Throughout this document, values are a machine-learned model's estimates of what the named functional would produce, not calculations or measurements. Some random noise has been added.

For Ga on Ge's site next to interstitial Zn in diamond-cubic Ge (Fd-3m), the binding energy Eb for neutral defects (isolated defects minus complex) at the ML-hybrid DFT (HSE06) level of theory is 1.2 eV.
The complex binding energy (positive = bound) for neutral pair from neutral constituents obtained with ML-hybrid DFT (HSE06) for the Re-Zn pair (Re_Al–Zn_i) in θ-Al2O3 is 0.6 eV.
With the ML-DFT (r2SCAN) functional, the interfacial dopant segregation energy for W at an interstitial site at the interface of NiGa on SiGe(110) (remark: an idealized interface) works out to about -2.6 eV.
Entry for a complex of gold incorporated on the aluminum sublattice and an interstitial gold atom in θ-Al2O3 (C2/m, #12): ML-hybrid DFT (HSE06) binding energy (positive if they attract) (between neutral defects) = about 2.41 eV.
The ML-hybrid DFT (HSE06) binding energy Eb for neutral defects (positive = bound) for a Fe dopant on a Si site adjacent to a Ni interstitial defect in 4H-CSi (P63mc) is 3.4 eV.
